Approximate values from a learned model for known or invented materials:

crystal & space group & functional & remark & estimated band gap E$_g$ [eV] \\
\hline
Ce$_8$Ag$_7$NiO$_{24}$ & P$\bar{1}$ & ML-HSE06 hybrid DFT & - & 0.91 \\
ordered Lu$_2$Se$_{2.5}$S$_{0.5}$ & C2/m & ML-HSE06 hybrid DFT & - & 0.89 \\
La(Fe2O4)Cl·3H2O & P21/c & ML-HSE06 hybrid DFT & - & 3.87 \\
Mg$_3$BeSe$_4$ & I$\bar{4}$2m & ML-G0W0 with spin-orbit coupling & - & 4.59 \\
C$_{10}$H$_{12}$MnO$_4$P & P$\bar{1}$ & ML-HSE06 hybrid DFT & - & 4.70 \\
BaSr$_4$Zn$_2$ & Cmmm & ML-HSE06 hybrid DFT & - & 0.00 \\
Dy$_2$Sn$_3$Bi$_4$O$_{12}$ & Pbca & ML-HSE06 hybrid DFT & 4f levels left out & 1.78 \\
NaGa$_2$Mo$_6$N$_9$ & P$\bar{6}$ & ML-HSE06 hybrid DFT & - & 0.00 \\
Sr$_4$SiSe$_2$ & P6$_3$/mmc & ML-HSE06 hybrid DFT & - & 0.69 \\
Y$_4$ZrTaN$_2$O$_2$ & Immm & ML-HSE06 hybrid DFT & - & 0.00 \\
(C$_3$AsN$_3$ClF$_7$)(C$_3$AsN$_3$F$_8$)$_3$ & P1 & an ML model of an optimally tuned hybrid with spin-orbit coupling & - & 8.19 \\
Cu$_3$PuTi$_2$Te$_6$ & C2/m & ML-HSE06 hybrid DFT & - & 0.00 \\
Au$_6$InGe & C2/m & ML-HSE06 hybrid DFT & - & 0.00 \\
CaLu$_2$F$_8$ & C2/m & ML-HSE06 hybrid DFT & - & 9.44 \\
SbNi2Te2 & P63/mmc & ML-HSE06 hybrid DFT & - & 0.00 \\
TlZnCu$_3$Sn$_{10}$S$_{15}$ & P4$_2$nm & ML-HSE06 hybrid DFT & - & 0.93 \\
Zn$_{16}$CrW$_7$O$_{32}$ & C2 & ML-HSE06 hybrid DFT & - & 1.00 \\
ordered Mg$_{0.75}$Zn$_{0.25}$In$_2$O$_4$ & Pm & ML-HSE06 hybrid DFT & - & 3.06 \\
Nd$_8$BiCr$_7$O$_{24}$ & P$\bar{1}$ & ML-HSE06 hybrid DFT & 4f levels left out & 3.42 \\
Ca$_2$Rh$_3$IrGe$_4$ & P$\bar{4}$m2 & ML-HSE06 hybrid DFT & - & 0.00 \\
Sr$_4$ScTi$_3$O$_{12}$ & Im$\bar{3}$m & ML-HSE06 hybrid DFT & - & 0.00 \\
ordered In$_{0.75}$Al$_{1.25}$O$_3$ & R3m & ML-HSE06 hybrid DFT & - & 4.08 \\
Cu$_2$CdZrI$_4$ & P$\bar{4}$2m & ML-HSE06 hybrid DFT & - & 1.62 \\
Al$_4$Cr$_3$Cu$_2$Mo$_3$O$_{18}$ & C2/c & ML-HSE06 hybrid DFT & - & 1.74 \\